Rough figures, taken from calculations and perturbed at random.

With the approximate r²SCAN functional, the migration barrier for 3D diffusion for diffusion of the In_Pt-Vac_Pt complex in platinum works out to 0.77 eV.
Q: What is the approximate HSE06 energy barrier for migration along [0 0 1] for interstitial Ta (Ta_i) diffusion in α-quartz germanium dioxide (No. 152, charge state +2, unpaired electrons: 1) (remark: In r2SCAN a form with the displaced host atom further from the guest, or the host further rearranged, lies up to 0.3 eV below the lowest compact form)? A: about 0.2 eV.
The energy barrier for migration along [0 0 1] obtained with approximate HSE06 for diffusion of the In_Zr-Vac_Zr complex in monoclinic zirconia (No. 14, charge state -5) (remark: The guest and the vacancy have formal charges of one sign, so they may repel, and be kept together only by the definition) is about 1.8 eV.
Turning to interstitial F (F_i) diffusion in germanium (charge state -1), the approximate HSE06 migration barrier for 3D diffusion amounts to 0.42 eV.
The table lists the approximate HSE06 migration barrier for 3D diffusion for F migration by the interstitial mechanism in ZnSe (F-43m, zinc-blende, charge -1) as 0.67 eV.
Note on Al migration by the interstitial mechanism in HfO2 (Pca21, polar orthorhombic, charge +1): energy barrier for migration along [0 0 1] with approximate r²SCAN is 2.22 eV.
With the approximate r²SCAN functional, the energy barrier for migration along [0 0 1] for diffusion of the S_O-Vac_O complex in rutile tin dioxide (No. 136, charge state +2) works out to about 2.1 eV.
Estimated energy barrier for migration along [0 0 1] for interstitial Al (Al_i) diffusion in α-quartz silica (No. 154, charge state +3) (approximate r²SCAN): 0.4 eV.
For interstitial vanadium diffusion in germanium (charge state +1, unpaired electrons: 4), the migration barrier for 3D diffusion expected from approximate r²SCAN is 0.69 eV.
Turning to diffusion of the Mg_Al-Vac_Al complex in aluminum nitride (charge state -4) (remark: The guest and the vacancy have formal charges of one sign, so they may repel, and be kept together only by the definition), the approximate HSE06 migration energy for two-dimensional diffusion in the (0 0 1) plane amounts to 2.0 eV.
System: Fe migration by the interstitial mechanism in Ga2O3 (C2/m, β-phase, charge +2, unpaired electrons: 4); functional: approximate HSE06; energy barrier for migration along [0 1 0]: about 0.42 eV.
